Machine-learning estimates, not calculations

ML-estimated HSE06 predicts that a S–Re defect pair (S_C–Re_C) in zinc-blende silicon carbide (remark: shallow levels aren't counted) has a (2+/+) thermodynamic transition level above the valence band edge of 1.91 eV.
surrogate HSE06 gives a W–Re defect pair (W_Hf–Re_Hf) in monoclinic hafnium oxide a pair binding energy (neutral defects, positive means attraction) of 0.13 eV.